Surrogate-model predictions

diamond cubic Si (space group Fd-3m), Cu_i-Fe_i pair
functional: estimated HSE06
complex binding energy for total charge +2: -0.13 eV

wurtzite GaN, Ba atom occupying a Ga site paired with Hf substituting for Ga
functional: ML-predicted HSE06
remark: shallow levels aren't counted
position of the +2/+1 level above the VBM: 0.2 eV

cubic GaAs, substitutional Ag on the Ga sublattice paired with Si replacing a Ga atom
functional: estimated HSE06
energy lowering upon pairing, Ag_Ga(-2) + Si_Ga(+1) → Ag_Ga–Si_Ga(-1): 0.63 eV

Al2O3 (space group R-3c), Fe migration by the interstitial mechanism, corundum, charge +1
functional: ML-estimated HSE06
kinetic barrier to long-range diffusion: 2.67 eV

HfZrO4 (space group Pc), single Cd atom replacing Hf and the F_O substitutional defect side by side, an ordered alloy
functional: ML-HSE06
binding energy for all-neutral constituents: 4.87 eV

wurtzite BeO, V_O-C_i pair
functional: estimated HSE06
reaction energy gain for v_O(+2) + C_i(+2) → v_O–C_i(+4): -1.01 eV

o-HfO2 (space group Pca21), Sc on Hf's site next to interstitial Be
functional: estimated HSE06
binding energy, neutral complex from neutral partners: 3.49 eV

fluorite CaF2, Zn on Ca's site next to Zr on Ca's site
functional: ML-HSE06
remark: shallow levels aren't counted
transition level above valence band (+2/+1): 6.64 eV